Estimates from a network trained on simulations for real and hypothetical materials

[ML-r2SCAN] Cu2Bi3Se6 (Cmc21): predicted energy gap = 0.00 eV
[ML-r2SCAN with HSE06's shift] amorphous Al2O3–Nb2O5–La2O3 (78 mol% Al2O3, 18 mol% Nb2O5, 4 mol% La2O3) (remark: a learned potential made the glass; this method failed a lab check): predicted Tauc-plot optical bandgap = 4.52 eV
[ML-HSE06] K4Li3Cu7SiHgTe10 (No. 2): predicted energy gap = 1.28 eV
[an ML model of the study of adsorption in HSE06 (starting from r2SCAN's structures)] AlGe (No. 2), (013) surface: HSE06 ΔE_ads(O) = -1.07 eV